Neither calculated nor measured, every value below is a machine-learned model's estimate of what the named method would find. Some random noise has been added.

Density functional theory with surrogate DFT (r2SCAN) puts the minimum segregation energy (interface minus semiconductor interior, at the most favourable site) for interstitial Sc sitting between the Rh2Si film and the SiGe(100) surface (remark: an idealized interface) at -2.78 eV.
The surrogate hybrid DFT (HSE06) number for the binding energy (> 0 is attractive) for neutral pair from neutral constituents of the Se(O)-V(Sn) complex in cassiterite (O2Sn) is 7.51 eV.
What does surrogate hybrid DFT (HSE06) give for the binding energy (neutral pair from neutral constituents, energy released on pairing) of Li on B's site next to interstitial Ti in BN (F-43m)? 9.28 eV.
Based on surrogate r2SCAN+rVV10, the work of separation (relaxed separated slabs minus the joined interface, per unit area, with the impurity on its preferred side) for Al3Sc(111) bonded to TiSi2(111) (C49 structure) with N impurities at 1.1e15 cm⁻² in between (remark: this method has passed no lab check, and failed one on pairs that react) is estimated at 1.3 J m-2.
